Assume the ML-estimated energy gap of KTmSiS4 is 3.55 eV.